Estimates, from a fitted model

For each compound: ML-estimated E_g [eV]; ML-estimated bulk modulus [GPa]; ML-estimated formation enthalpy [eV atom⁻¹]; ML-estimated volume per atom [Å³]
Na2TiAg2S4 = 2.07, 33.5, -0.99, 22
Cs2SnO3 = 3.78, 45.2, -1.87, 22
Cd0.75Al2.1Ag0.2O3.8S0.2 = 4.38, 146, -2.83, 12.3
Cs2AlAgBr6 (cesium aluminum silver bromide) = 4.02, 14.0, -1.58, 35
Cs3CeTmEr3O9 = 3.83, 91, -3.33, 18.0
NbAg3C0.08S3.92 (P-43m) = 2.44, 25.7, -0.50, 25
Cd0.8Mg0.2Se (cadmium magnesium selenide) = 2.16, 52, -0.86, 28
Li2GeMgTe4 = 1.22, 28.1, -0.70, 30